Surrogate-model predictions

rutile TiO2, interstitial Ni next to interstitial Ni by ML-predicted HSE06 → binding energy (positive if they attract) (Ni_i(0) + Ni_i(0) → Ni_i–Ni_i(0)) 0.28 eV
wurtzite ZnO, Te_O-Li_i complex by ML-predicted HSE06 → binding energy (attraction positive) for Te_O(0) + Li_i(+1) → Te_O–Li_i(+1) 0.27 eV
corundum (Al2O3), K_Al-V_Al pair by surrogate HSE06 → binding energy for K_Al(0) + v_Al(-1) → K_Al–v_Al(-1) 3.16 eV
bulk 2H-WSe2, Cu_W-Cu_i complex by ML-estimated HSE06 → binding energy for E_F pinned at mid-gap 1.07 eV
polar orthorhombic HfO2 (space group Pca21), Al_Hf-Li_Hf pair by ML-estimated HSE06 (remark: shallow levels aren't counted) → position of the 0/-1 level above the VBM 1.28 eV
bixbyite In2O3, Mo substituting for In paired with a Be atom at an interstitial site by surrogate HSE06 → binding energy (positive if they attract) (Fermi level at the conduction band's bottom) -0.29 eV
α-quartz SiO2 (space group P3221), first-neighbour pair formed by an interstitial F atom and the K_i defect by estimated HSE06 → binding energy for F_i(-1) + K_i(+1) → F_i–K_i(0) 1.52 eV
zinc-blende GaAs (space group F-43m), C atom occupying a Ga site next to a S_As substitution by ML-predicted HSE06 (remark: shallow levels aren't counted) → +2/0 transition level relative to the CBM (downward) 0.8 eV
Si, Sc(i) with charge +1, diamond-cubic by ML-predicted r2SCAN → migration barrier 1.56 eV
3C-SiC (space group F-43m), 1NN complex of Br substituting for C with the Co_i defect by ML-estimated HSE06 (remark: shallow levels aren't counted) → transition level above valence band (+3/+2) 0.88 eV
HfZrO4 (space group Pc), Ag on Hf's site next to Hf on O's site, an ordered alloy by ML-predicted HSE06 → binding energy (positive if they attract) (Ag_Hf(-3) + Hf_O(+1) → Ag_Hf–Hf_O(-2)) 2.06 eV
β-Si3N4, O on N's site next to interstitial Na by estimated HSE06 → binding energy associated with O_N(-1) + Na_i(+1) → O_N–Na_i(0) 1.42 eV
hexagonal La2O3, As on La's site next to In on La's site by ML-predicted HSE06 → energy gain upon As_La(0) + In_La(0) → As_La–In_La(0) 0.28 eV
wurtzite AlN, Fe in place of one Al atom next to a N_i interstitial by estimated HSE06 → binding energy (attraction positive) for Fe_Al(0) + N_i(0) → Fe_Al–N_i(0) 1.14 eV
zinc-blende InP, Ga on In's site next to Mo on In's site by ML-predicted HSE06 → energy released by the reaction Ga_In(0) + Mo_In(+1) → Ga_In–Mo_In(+1) 0.01 eV
fluorite CaF2, complex of a Ti atom occupying a Ca site and an extra, interstitial Mn atom by ML-estimated HSE06 → binding energy at E_F = mid-gap 0.42 eV
B1 MgO, P_O-C_i complex by ML-predicted HSE06 (remark: shallow levels aren't counted) → depth of the +3/+2 level below the CBM 4.53 eV
α-GaN, Li at a Ga site next to W on the Ga site by estimated HSE06 (remark: shallow levels aren't counted) → thermodynamic charge transition level (+1/0) from the valence band 2.15 eV
hexagonal GeO2, Br on O's site next to Sc on Ge's site by surrogate HSE06 → stabilization energy of the pair in Br_O(+1) + Sc_Ge(0) → Br_O–Sc_Ge(+1) 0.93 eV
cuprite Cu2O, boron in place of one copper atom next to a sodium atom occupying a copper site by surrogate HSE06 (remark: shallow levels aren't counted) → position of the +1/0 level above the VBM 1.35 eV
β-Ga2O3 (space group C2/m), Li_Ga-V_Ga pair by ML-HSE06 (remark: shallow levels aren't counted) → ε(+2/+1) above the valence band maximum 0.76 eV
InGaZnO4 (space group P2/m), Ba_In-V_Ga pair, an ordered alloy by estimated HSE06 → equilibrium binding energy at the conduction band's bottom -0.57 eV
bulk hexagonal BN, one Ta atom in place of a host B atom and the Fe_i defect side by side by ML-HSE06 → binding energy (positive if they attract) (Ta_B(-2) + Fe_i(0) → Ta_B–Fe_i(-2)) 2.57 eV
ZrSiO4 (space group I41/amd), single Ag atom replacing Si in the first coordination shell of Se occupying one O site by surrogate HSE06 (remark: shallow levels aren't counted) → energy of the -1/-2 transition above the valence band top 3.14 eV
BAs, Zr substituting B and migrating via a B vacancy in the -2 charge state, zinc-blende by ML-predicted r2SCAN → rate-limiting migration barrier 3.82 eV
orthorhombic Si2N2O, Na on the Si sublattice paired with substitutional P on the Si site at nearest-neighbour distance by surrogate HSE06 → fixed-charge binding energy for Na_Si(0) + P_Si(+1) → Na_Si–P_Si(+1) 1.03 eV
cubic CeO2, substitutional Na on the Ce site directly beside one Sc atom in place of a host Ce atom by surrogate HSE06 (remark: shallow levels aren't counted) → transition level above valence band (0/-1) 1.03 eV
diamond, substitutional sulfur on the carbon sublattice beside silver at a carbon site by estimated HSE06 (remark: shallow levels aren't counted) → -1/-2 thermodynamic level (from VBM) 4.6 eV
m-ZrO2, nearest-neighbour pair of Ag substituting for Zr and substitutional La on the Zr site by ML-HSE06 (remark: shallow levels aren't counted) → -3/-4 thermodynamic level (from VBM) 2.22 eV
cubic Y2O3 (space group Ia-3), interstitial Cu next to interstitial K by estimated HSE06 (remark: shallow levels aren't counted) → (+2/0) level measured from the valence band maximum 4.47 eV
bromellite (BeO), K at an interstitial site in the first coordination shell of the Ta-on-Be substitution by estimated HSE06 → E_B (neutral) 2.96 eV
zinc-blende ZnS (space group F-43m), Ag in place of one Zn atom paired with a Fe_Zn substitution by estimated HSE06 → neutral-state association energy 0.47 eV